Estimates, from a fitted model

Columns: ML-estimated refraction index; ML-estimated incompressibility [GPa]; ML-estimated average volume per atom [Å³]; ML-estimated Debye temperature [K]
Pb2S3Mn2O12: 1.8, 49.7, 13.38, 318
La3NdSe4O18: 1.8, 87, 14.30, 352
Be3HgSe4: 2.6, 77, 19.35, 296
Ca3Fe2H12O12: 1.8, 63, 8.66, 488
Zn10In2I4O11: 2.0, 66, 17.53, 262
Zn2MgSb2O8: 1.9, 150, 11.28, 467
Ag5Hf2F13 (space group C2/m): 1.6, 55, 14.04, 193
K2Ca2Cr3O12: 1.8, 33.5, 15.57, 325
KMg2BO3F2: 1.5, 52, 13.04, 478
K3Ba2SnB9O19: 1.6, 41.2, 13.24, 370
Ba3LiSbO6: 1.9, 85, 15.65, 329
Ca3Co2I3F9: 1.7, 40.5, 19.60, 250
Zn2Cu(PO4)2: 1.7, 77, 11.57, 427
K2Mn3V4H4O12: 2.0, 87, 11.18, 451
CaI2O8: 1.8, 47.4, 14.10, 316
NaCr2Br7: 2.1, 16.6, 27.2, 164
LaTlEu2O6 (space group P-1): 2.2, 133, 15.13, 325
ZnH4NF3: 1.5, 31.3, 8.72, 387
CuSeO4: 1.9, 54, 12.29, 341
TlO: 2.8, 59, 17.60, 164
F2: 1.4, 4.01, 15.15, 157
CsAg(CN)2 (space group P-31c): 1.5, 14.0, 26.7, 132
Cs4Bi2PtCl12: 1.9, 14.3, 32.0, 138
GePb2Br2O3: 2.1, 34.8, 21.4, 176
ZnCuSi2O6: 1.8, 107, 10.80, 515
Mg2O12Rb2Se3: 1.6, 40.2, 15.08, 330
Ba2SO5: 1.7, 59, 16.44, 295
Li2Hf3OF12: 1.5, 82, 11.56, 349
K2NbClF10: 1.4, 16.4, 15.88, 205
K2Fe2SiO5: 1.7, 70, 14.45, 398
Dy14WO24: 2.0, 152, 14.33, 396
CsFeSi3O8: 1.6, 57, 15.51, 399